crystal	space group	case	method	remark	result
crystalline MoN in contact with a-HfO2, with 7 interfacial O atoms per nm²	-	-	ML-DFT (r2SCAN)	a learned potential made the glass; this method failed a lab check	effective workfunction Φ_eff 5.45 eV
BaPt2P2(0001) surface	P3221, no. 154	-	ML-DFT (r2SCAN)	-	work function φ 3.44 eV
BaSn0.75Ti0.25O3/SrZrO3 on AgTaO3(001)	-	-	an ML model of a dielectric-dependent hybrid + spin-orbit coupling	this method failed a lab check	valence band offset Ev(first layer) − Ev(second layer) 0.00 eV
O2MgTeS2	Cmc21	-	ML-DFT (r2SCAN)	-	high-frequency dielectric constant ε∞ (r2SCAN) 5.29
FeNi3Pd2(312) surface	C2/m, no. 12	-	ML-DFT (r2SCAN)	-	surface formation energy 1.85 J m⁻²
Cs2RbAsO4	Imm2, no. 44	-	ML-DFT (r2SCAN)	-	mean linear CTE at 300 K 22.5 ppm/K
Ba2NpO4	I4/mmm	(103) surface, from the bulk band edges	ML-DFT (r2SCAN)	-	ionisation energy 2.98 eV
B14H24(120) surface	C2/m, no. 12	-	ML-r2SCAN+rVV10	-	surface formation energy 0.10 J m⁻²
C13H16O3Mo	Cc, no. 9	-	ML-r2SCAN+rVV10	-	hole effective mass mh* 20.9 m_0
FeTcRuAl	F-43m	-	ML-DFT (r2SCAN)	-	shear modulus 111 GPa
Sc11FeC24	P4/mbm	(201) surface	ML-DFT (r2SCAN)	-	surface formation energy 1.35 J m⁻²
Na2Li3Cu3F12	P31m, no. 157	-	ML-hybrid DFT (HSE06)	-	predicted bandgap 0.25 eV
AlAs1−xSbx (x = 0.1875)/GaAs1−xSbx (x = 0.1875) heterostructure, strained to Ge (110)	-	-	ML-HSE06 + spin-orbit coupling	this method failed a lab check	conduction band offset Ec(second layer) − Ec(first layer) 0.09 eV
amorphous In22As13Se65	-	-	ML-r2SCAN+rVV10	a learned potential made the glass	E_form -0.32 eV/atom
a-Al38Se36Hf26	-	-	ML-r2SCAN with HSE06's shift	a learned potential made the glass; this method failed a lab check	predicted Tauc optical gap 2.51 eV
amorphous Si0.6Dy0.4O1.54N0.17 on 4H-SiC	-	-	ML-r2SCAN with hybrid band edges	a learned potential made the glass; this method failed a lab check; 4f levels left out	conduction band offset Ec(insulator) − Ec(semiconductor) 1.79 eV